# Estimates from a network trained on simulations for possibly hypothetical materials

BiF3 (space group Cmcm); ML-r²SCAN; hole DOS effective mass 7.8 m_e
Ba5O21Si8 (space group C2/c); ML-r²SCAN; hole DOS effective mass 13.0 m_e
RbMgScF6 (space group Cmc21); ML-r²SCAN; hole DOS effective mass 19.3 m_e
CdPo4Sr3 (space group P-43m); ML-r2SCAN+rVV10; hole DOS effective mass 3.15 m_e
C8H17NO8 (space group P-1); ML-r²SCAN; hole DOS effective mass 11.0 m_e
Ti2SnNbO8 (space group Cc); ML-r2SCAN+U; hole DOS effective mass 6.4 m_e
C5H10Cl2O8La (space group P-1); ML-r2SCAN+rVV10; hole DOS effective mass 10.3 m_e
Ba6SrBeTl3F19 (space group P21); ML-r2SCAN+rVV10; hole DOS effective mass 8.1 m_e
Bi6Cu3IrLi3O15 (space group P-1); ML-r²SCAN; hole DOS effective mass 5.7 m_e
AlCo2O7Sr2Y (space group Ima2); ML-r2SCAN+U; hole DOS effective mass 4.1 m_e
CrHfRbS4 (space group Cm); ML-r²SCAN; hole DOS effective mass 2.81 m_e
BaHo2S4 (space group Fd-3m); ML-r2SCAN+rVV10; hole DOS effective mass 3.77 m_e